# Values estimated by a neural network for possibly hypothetical materials (not simulated directly)

ML-r2SCAN+rVV10 run on P63/mmc Os(10-10) on Pm-3m SrTl(100) (remark: this method failed a lab check) finished: work of separation W_sep = 2.93 J/m²